Task: estimate the ML-r²SCAN+rVV10 result for KInTe<sub>2</sub> (100) (I4/mcm) with a LaLuO<sub>3</sub> (100) (Pnma) overlayer.
Answer: shortest interatomic distance across the interface 2.37 Å

Task: estimate the ML-r²SCAN+rVV10 result for I4/mmm In(101) on P42/mnm SnO2(101).
Answer: shortest interatomic distance across the interface 2.17 Å